BaRaFeWO6 (P21/m, #11) by ML-r²SCAN+U -> effective mass of a hole (m*h) 9.3 mₑ
ZnCo2F6 (P-31m, #162) by ML-r²SCAN+U -> effective mass of a hole (m*h) 16.8 mₑ
Si3O6Br (C2/m, #12) by ML-DFT-r2SCAN -> effective mass of a hole (m*h) 4.4 mₑ
Mg3SnTe4 (R-3m, #166) by ML-r²SCAN+rVV10 -> effective mass of a hole (m*h) 0.37 mₑ
Ta6FeCuO16 (C2/m) by ML-DFT-r2SCAN -> effective mass of a hole (m*h) 18.9 mₑ
TcTe7S4O27Cl (P-1) by ML-r²SCAN+rVV10 -> effective mass of a hole (m*h) 14.2 mₑ
C6H4BO2Br (C2/c, #15) by ML-DFT-r2SCAN -> effective mass of a hole (m*h) 4.4 mₑ
Cs2K4Th3Br18 (P21, #4) by ML-r²SCAN+rVV10 -> effective mass of a hole (m*h) 10.0 mₑ
Na3LiSi2Ni2O8 (Pca21, #29) by ML-DFT-r2SCAN -> effective mass of a hole (m*h) 11.0 mₑ
SrBi2F8 (C2/m, #12) by ML-DFT-r2SCAN -> effective mass of a hole (m*h) 1.98 mₑ
pyrochlore Pt2In2O7 by ML-DFT-r2SCAN -> effective mass of a hole (m*h) 2.18 mₑ
Zn3(SbO3)2 (P-1, #2) by ML-DFT-r2SCAN -> effective mass of a hole (m*h) 2.74 mₑ
Te8H14S4 (P-1, #2) by ML-r²SCAN+rVV10 -> effective mass of a hole (m*h) 0.71 mₑ
BaSr2Sn2SF13 (P21212, #18) by ML-DFT-r2SCAN -> effective mass of a hole (m*h) 27.4 mₑ
La2Ag3BiS6 (C2/m, #12) by ML-DFT-r2SCAN -> effective mass of a hole (m*h) 0.53 mₑ
ordered Hg0.75Zn0.25S (P-43m, #215) by ML-DFT-r2SCAN -> effective mass of a hole (m*h) 0.76 mₑ
C9H18CoSi3OS2 (P-1, #2) by ML-r²SCAN+rVV10 -> effective mass of a hole (m*h) 14.5 mₑ
Rb4InBr5 (I4, #79) by ML-r²SCAN+rVV10 -> effective mass of a hole (m*h) 1.61 mₑ
Cs2Bi2SbP (P21, #4) by ML-r²SCAN+rVV10 -> effective mass of a hole (m*h) 0.96 mₑ
Ba3Cr2S6 (R-3c, #167), carriers: both by ML-HSE06 with spin-orbit coupling where it matters, averaged at 300 K, over all directions -> HSE06 mean hole effective mass mh* 1.64 mₑ
Pb2S3O8 (C2/c) by ML-r²SCAN+U -> effective mass of a hole (m*h) 3.3 mₑ
Nb2O3(SO3)2 (P21/c) by ML-DFT-r2SCAN -> effective mass of a hole (m*h) 5.7 mₑ
SrZn3TiN4 (P-6m2, #187) by ML-DFT-r2SCAN -> effective mass of a hole (m*h) 1.10 mₑ
C7H6CdN4S2 (P21/c, #14) by ML-r²SCAN+rVV10 -> effective mass of a hole (m*h) 4.7 mₑ